Surrogate-model predictions

estimated HSE06 run on polar orthorhombic HfO2, Ti on Hf's site next to W on Hf's site finished: energy released by the reaction Ti_Hf(-2) + W_Hf(-4) → Ti_Hf–W_Hf(-6) = -0.86 eV